{"compound": "ZnGa4PdAu8", "space_group": "P63/mmc, No. 194", "method": "ML-DFT (r2SCAN)", "interband ε2 at 1.5 eV": 27}
{"compound": "La2Rh4InAl3", "space_group": "P-4m2, No. 115", "method": "ML-DFT (r2SCAN)", "interband ε2 at 1.5 eV": 23}
{"compound": "Ni18Ag2B6Mo", "space_group": "P4/mmm", "method": "ML-DFT (r2SCAN)", "interband ε2 at 1.5 eV": 33}
{"compound": "Mg7AlAg8Pd8", "space_group": "P-3, No. 147", "method": "ML-DFT (r2SCAN)", "interband ε2 at 1.5 eV": 9}
{"compound": "Ba2Ir2Ga3La", "space_group": "Cm, No. 8", "method": "ML-DFT (r2SCAN)", "interband ε2 at 1.5 eV": 19}
{"compound": "In5Pt6Ag", "space_group": "Immm, No. 71", "method": "ML-DFT (r2SCAN)", "interband ε2 at 1.5 eV": 14}
{"compound": "PbTb5Te4", "space_group": "I4/m", "method": "ML-r2SCAN+rVV10", "interband ε2 at 1.5 eV": 3.9}
{"compound": "Ta2NbSi6", "space_group": "C222, No. 21", "method": "ML-DFT (r2SCAN)", "interband ε2 at 1.5 eV": 13}
{"compound": "MgCu9Zn2", "space_group": "I41/amd, No. 141", "method": "ML-DFT (r2SCAN)", "interband ε2 at 1.5 eV": 5.8}
{"compound": "Hf2PdAl3", "space_group": "P6/mmm, No. 191", "method": "ML-DFT (r2SCAN)", "interband ε2 at 1.5 eV": 24}
{"compound": "Si4Ag4Pt13", "space_group": "P4/nbm, No. 125", "method": "ML-DFT (r2SCAN)", "interband ε2 at 1.5 eV": 30}
{"compound": "LaPtInY2", "space_group": "P4/nmm, No. 129", "method": "ML-DFT (r2SCAN)", "interband ε2 at 1.5 eV": 22}
{"compound": "Hf2Pt3Al", "space_group": "Cmmm, No. 65", "method": "ML-DFT (r2SCAN)", "interband ε2 at 1.5 eV": 22}
{"compound": "AlZnCo2Ru4C2", "space_group": "I-4", "method": "ML-DFT (r2SCAN)", "interband ε2 at 1.5 eV": 31}
{"compound": "Mn2Ni2Pd", "space_group": "P4/mbm, No. 127", "method": "ML-DFT (r2SCAN)", "interband ε2 at 1.5 eV": 26}
{"compound": "HfNi5Ge", "space_group": "P4/mmm, No. 123", "method": "ML-DFT (r2SCAN)", "interband ε2 at 1.5 eV": 45}
{"compound": "ZnAuGa3", "space_group": "P21/m, No. 11", "method": "ML-DFT (r2SCAN)", "interband ε2 at 1.5 eV": 47}
{"compound": "BeAl3Ge10", "space_group": "P-1, No. 2", "method": "ML-DFT (r2SCAN)", "interband ε2 at 1.5 eV": 9}
{"compound": "Y4Mg5Zn7Ru", "space_group": "P-3, No. 147", "method": "ML-DFT (r2SCAN)", "interband ε2 at 1.5 eV": 25}
{"compound": "Y2PdAg", "space_group": "Amm2, No. 38", "method": "ML-DFT (r2SCAN)", "interband ε2 at 1.5 eV": 17}
{"compound": "NbPd9Mg2", "space_group": "P4/mmm", "method": "ML-DFT (r2SCAN)", "interband ε2 at 1.5 eV": 36}
{"compound": "Hf2Ta3Zn3Fe6", "space_group": "Fm-3m, No. 225", "method": "ML-DFT (r2SCAN)", "interband ε2 at 1.5 eV": 29}
{"compound": "Hf6Al15In3Rh4", "space_group": "Amm2", "method": "ML-DFT (r2SCAN)", "interband ε2 at 1.5 eV": 30}
{"compound": "YCu4As2", "space_group": "Cmmm, No. 65", "method": "ML-DFT (r2SCAN)", "interband ε2 at 1.5 eV": 17}
{"compound": "NbPt9Ga2", "space_group": "P4/mmm, No. 123", "method": "ML-DFT (r2SCAN)", "interband ε2 at 1.5 eV": 36}
{"compound": "AuScTe5", "space_group": "Cmcm", "method": "ML-r2SCAN+rVV10", "interband ε2 at 1.5 eV": 17}
{"compound": "Ti6IrSe2", "space_group": "P-62m, No. 189", "method": "ML-DFT (r2SCAN)", "interband ε2 at 1.5 eV": 37}
{"compound": "In4Al13", "space_group": "C2/m, No. 12", "method": "ML-DFT (r2SCAN)", "interband ε2 at 1.5 eV": 44}
{"compound": "Os2Ir5Al8", "space_group": "Cmmm, No. 65", "method": "ML-DFT (r2SCAN)", "interband ε2 at 1.5 eV": 11}
{"compound": "Zr2As2Te", "space_group": "R-3m, No. 166", "method": "ML-r2SCAN+rVV10", "interband ε2 at 1.5 eV": 17}
{"compound": "Sr7Ca2Zn3Ir3Pd5", "space_group": "Pmmm", "method": "ML-DFT (r2SCAN)", "interband ε2 at 1.5 eV": 18}
{"compound": "Ru3ZnGe2", "space_group": "Cmmm, No. 65", "method": "ML-DFT (r2SCAN)", "interband ε2 at 1.5 eV": 4.9}